Machine-learning estimates, not calculations

aluminum nitride, (W_Al–Li_i) defect complex by ML-estimated HSE06 -> binding energy (positive if they attract) (Fermi level at mid-gap) -0.29 eV
zinc-blende boron arsenide (F-43m), Lu_i migration, charge state +3 by ML-predicted r²SCAN -> migration barrier 2.37 eV
Si (Fd-3m), Ru migration by the vacancy mechanism, diamond-cubic, on Si's site, paired with a vacancy of Si, charge +1 by estimated r²SCAN -> migration barrier 1.58 eV
anatase (titanium dioxide), (Sn_Ti–Ti_O) defect complex by ML-predicted HSE06 -> binding energy (positive if they attract) (Fermi level at the host's own trapped hole's level) 0.23 eV
corundum (alumina), (Cl_O–Li_Al) defect complex by surrogate HSE06 -> binding energy (positive if they attract) (Fermi level at the conduction band's bottom) 1.12 eV
beta-gallium oxide (C2/m), (N_O–P_Ga) defect complex by estimated HSE06 -> binding energy (positive if they attract) (Fermi level at the host's own trapped hole's level) -1.81 eV
monoclinic HfO2 (P21/c), Ag on Hf's site next to interstitial F by ML-HSE06 -> binding energy (positive if they attract) (Ag_Hf(-1) + F_i(-1) → Ag_Hf–F_i(-2)) 1.23 eV
rutile GeO2 (P42/mnm), Fe on Ge's site next to Si on O's site by ML-HSE06 -> binding energy (positive if they attract) (Fe_Ge(-1) + Si_O(+4) → Fe_Ge–Si_O(+3)) 2.53 eV
cuprite cuprous oxide, (Fe_Cu–Sr_Cu) defect complex by estimated HSE06 -> binding energy (positive if they attract) (Fe_Cu(0) + Sr_Cu(-1) → Fe_Cu–Sr_Cu(-1)) 0.39 eV
m-zirconia, (Be_Zr–Zn_Zr) defect complex by ML-HSE06 -> binding energy (positive if they attract) (Be_Zr(0) + Zn_Zr(-2) → Be_Zr–Zn_Zr(-2)) 1.01 eV
indium phosphide, (I_P–Ti_In) defect complex by surrogate HSE06 -> binding energy (positive if they attract) (I_P(+2) + Ti_In(0) → I_P–Ti_In(+2)) 0.33 eV
rhombohedral lanthanum aluminate (R-3c), interstitial vanadium diffusion, charge state +2 by ML-predicted r²SCAN -> migration barrier 1.96 eV